At the ML-r²SCAN level, orthorhombic Mg<sub>3</sub>Co<sub>2</sub>H (space group #63) shows a volume of 14 Å3/atom. At the ML-r2SCAN+rVV10 level, tetragonal Cs<sub>2</sub>RbTaPo<sub>4</sub> (space group #121) (for T = 300 K) shows a % of heat-carrying phonon scattering from 4ph processes of 23. At the ML-r²SCAN level, LaScCu2Mo2 (space group P-3m1) shows a minimum Drude plasma frequency over polarization directions of 2.3 eV. According to ML-r2SCAN with spin–orbit coupling, triclinic BiInMo<sub>2</sub>O<sub>8</sub> (space group #1) has a VB spin splitting of 8.7 meV. According to ML-r²SCAN, Rb12ZnCdTe2As4 (space group Pbcn) has an E<sub>g</sub> (r2SCAN, no SOC) of 1.1 eV. According to ML-r²SCAN, orthorhombic LuYRu<sub>2</sub>Ir<sub>4</sub> (space group #38) has a T<sub>D</sub> of 303 K. At the ML-r²SCAN level, hexagonal NbIrZn (space group #189) shows an avg. Im ε<sub>inter</sub> for λ from 800 to 2500 nm of 31. At the ML-r2SCAN+rVV10 level, monoclinic C<sub>7</sub>H<sub>11</sub>ClN<sub>2</sub>OS (space group #5) shows an elastic constant C<sub>12</sub> of 10 GPa. According to ML-r2SCAN+rVV10, tetragonal Sr<sub>3</sub>InS<sub>4</sub> (space group #139) has a lowest bulk plasmon energy of 1 eV. According to ML-r²SCAN, orthorhombic Fr<sub>2</sub>Mg<sub>2</sub>WF<sub>10</sub> (space group #62) has an elastic constant C<sub>44</sub> of 23 GPa. At the ML-r2SCAN+rVV10 level, Os(0001) on Y2SiO5(−111) (X2 oxyorthosilicate structure) (remark: this method failed a lab check) shows a wetting angle of 131 °. According to ML-r2SCAN with spin–orbit coupling, monoclinic CsRbY<sub>2</sub>Ag<sub>2</sub>Br<sub>10</sub> (space group #6) has a r2SCAN band gap with spin-orbit coupling of 3.2 eV. At the ML-r²SCAN level, rhombohedral Fe<sub>2</sub>Co<sub>2</sub>SiSb<sub>3</sub> (space group #148) (remark: probably metallic, and in good metals electrons carry most of the heat) shows a minimum phonon thermal conductivity of 0.9 W m⁻¹ K⁻¹. At the ML-r²SCAN level, LaPt2B2 (space group C2/c) shows a D(E<sub>F</sub>) with spin-orbit interaction of 0.37 per eV per atom. At the ML-r²SCAN level, trigonal CoNiIr<sub>2</sub> (space group #152) shows an elastic constant C<sub>13</sub> of 183 GPa. At the ML-r²SCAN level, Ti2NbC3 (space group P-3m1) shows a Debye temperature θ<sub>D</sub> from the average phonon frequency of 820 K.